Rough figures, taken from calculations and perturbed at random

| Crystal | System | Functional | Result |
|---|---|---|---|
| wurtzite GaN | complex of the C_N substitutional defect and a single P atom replacing N at nearest-neighbour separation | approximate HSE06 | binding energy (Fermi level at the conduction band's bottom) -0.05 eV |
| 4H-SiC | O_C-Sc_Si pair | approximate HSE06 | energy gain upon O_C(+2) + Sc_Si(-1) → O_C–Sc_Si(+1) 2.22 eV |